Estimates, from a fitted model

# ML-estimated high-frequency dielectric constant; ML-estimated elastic modulus [GPa]; ML-estimated volume per atom [Å³]; ML-estimated nanoindentation hardness [HV]
K₂Sr₂C₃O₉: 2.54 54 14.4 244
ordered GaTe₀.₅Se₀.₅: 8.2 42.9 27 126
TiBa₂HfN₄: 6.5 124 16.9 775
Cs₃In₂Fe₅O₁₂: 4.21 102 15.5 561
NaNbSi₃O₉: 2.78 107 13.3 863
Cs₂₃La₂O₁₁: 3.95 13.0 39 110
TbGaO₃: 3.93 236 11.3 1221
Fe1.1Bi3.9S7: 11.6 54 24 152
Mg₄AgN₃: 5.5 174 12.4 739
Sb₂SO₆: 3.71 39.2 14.8 277
Sr₂Ce₂ZnAs₂P₂: 10.0 84 26 433
B₀.₅Si₀.₅: 11.2 302 11.5 1913
Pd₀.₉Ti₀.₁Cl: 6.4 36.9 21 164
CoPO₃: 3.07 120 11.2 722
In₀.₅₄Ga₀.₄₆N: 5.9 197 13.4 1089
Ge₃(BiSe₃)₄: 14.5 43.2 27 138
B2Se3: 5.7 29.6 22 306
tetragonal CuF₄ (I4₁/a, No. 88): 3.40 40.5 12.2 230
Al₀.₆₂₇₂Ti₀.₀₁₂₈In₀.₁₃Ga₀.₂₃N: 4.63 261 11.3 1497
S3Sr: 5.5 60 23 239
Sn2Te4Sb2S: 33.1 45.5 30 72
GaBiTeO2: 9.3 84 18.8 291
In₂BN₃: 5.7 206 12.0 1088
cubic Fe₀.₃₂Cu₀.₆₈Cr₂S₄ (Fd-3m, No. 227): 11.4 97 17.2 408